Surrogate-model predictions

Compound	Symmetry	System	Method	Result
monoclinic HfO₂	-	V_O–Cuᵢ complex	ML-predicted HSE06 hybrid DFT	binding energy Eb (positive means attraction) for neutral pair from neutral constituents 1.71 eV
4H-SiC	P6₃mc	Ga_C–Sc_Si complex	surrogate HSE06 hybrid DFT	binding energy Eb (positive means attraction) for Ga_C• + Sc_Si′ -> (Ga_C–Sc_Si)× 1.14 eV